Machine-learning estimates, not calculations

Zr at a site normally held by B next to an interstitial F atom in zinc-blende BN was studied in ML-estimated HSE06, where its binding energy of the pair in charge state +2 equals 0.48 eV.
In on the Zr sublattice next to substitutional Mg on the Hf site in Hf0.5Zr0.5O2 in hafnia's polar orthorhombic form, with Hf and Zr in alternate (001) planes was studied in estimated HSE06 (remark: shallow levels aren't counted), where its transition level above valence band (0/-1) equals 1.01 eV.
The P_Si-Mn_i complex in silicon was studied in surrogate HSE06, where its energy released by the reaction P_Si(+1) + Mn_i(+1) → P_Si–Mn_i(+2) equals -0.32 eV.
Sr migration by the interstitial mechanism in BAs (space group F-43m) (zinc-blende, charge +2) was studied in ML-estimated HSE06, where its long-range migration barrier equals 2.33 eV.
Within surrogate HSE06, the Na_Be-Ti_Be complex in wurtzite BeO (space group P63mc) (remark: shallow levels aren't counted) is found to have a transition level above valence band (+1/0) of 4.65 eV.
The +1 state of interstitially diffusing H in LaAlO3 (space group R-3c) (rhombohedral) was studied in estimated r2SCAN, where its kinetic barrier to long-range diffusion equals 0.5 eV.
A nearest-neighbor pair of cadmium on the gallium site and carbon in place of one phosphorus atom in zinc-blende GaP was studied in estimated HSE06 (remark: shallow levels aren't counted), where its ε(0/-1) above the valence band maximum equals 0.02 eV.
A complex of substitutional nickel on the tungsten sublattice and a Cl_i interstitial in 2H-WSe2 (space group P63/mmc) was studied in ML-HSE06 (remark: shallow levels aren't counted), where its ε(+1/0) − E_V equals 0.17 eV.
P at a Hf site beside C substituting for Si in hafnon, HfSiO4 was studied in estimated HSE06, where its reaction energy gain for C_Si(-2) + P_Hf(-1) → C_Si–P_Hf(-3) equals 1.17 eV.
The nearest-neighbour configuration of N at an interstitial site and a single Be atom replacing Sn in α-SnO (space group P4/nmm) was studied in ML-estimated HSE06 (remark: shallow levels aren't counted), where its (0/-1) level measured from the valence band maximum equals 0.41 eV.
Within ML-predicted HSE06, S occupying one Sb site directly beside In substituting for Ga in zinc-blende GaSb is found to have an energy lowering upon pairing, In_Ga(0) + S_Sb(-1) → In_Ga–S_Sb(-1) of 0.43 eV.
As replacing an O atom next to C in place of one Zr atom in m-ZrO2 was studied in ML-estimated HSE06 (remark: shallow levels aren't counted), where its ε(-1/-3) − E_V equals 4.49 eV.